These calculated values have been blurred a little, so none is exact

| Compound | Space group | Case | Functional | Remark | Result |
|---|---|---|---|---|---|
| HfO2 | Pca21 | substitutional F on the O site as a nearest neighbour of one Al atom in place of a host Hf atom | approximate HSE06 | - | charge transition level (0/-2) below the conduction band minimum 0.66 eV |
| hexagonal La2O3 | - | F in place of one O atom paired with Ge in place of one La atom | approximate HSE06 | the host may rearrange around F_O–Ge_La(-2) | 0/-2 transition level relative to the CBM (downward) 0.53 eV |
| HfZrO4 | Pc | O vacancy beside Al in place of one Hf atom, an ordered alloy | approximate HSE06 | - | ε(+1/0) measured down from the conduction band edge 1.07 eV |